# ML estimates

formula	functional	result
P2/c magnesium tungstate (110)/Fm-3m strontium telluride (100) heterojunction	ML-r2SCAN+rVV10 with HSE06 band edges	barrier height for holes going from MgWO4 to SrTe -3.8 eV
P-4m2 InGaSb2(100) [zincblende (110)]/F-43m beryllium sulfide (110) heterojunction	ML-r2SCAN+rVV10 with HSE06 band edges	barrier height for holes going from InGaSb2 to BeS 2.4 eV
Pmn21 Cu2HgSiS4(010)/P-3m1 NbAg2P2(10-11) heterojunction	ML-r2SCAN+rVV10 with HSE06 band edges	barrier height for holes going from Cu2HgSiS4 to NbAg2P2 -0.7 eV
Fm-3m HfO2(110) on Fd-3m Ge(100)	ML-r2SCAN+rVV10 with HSE06 band edges	barrier height for holes going from HfO2 to Ge -4.0 eV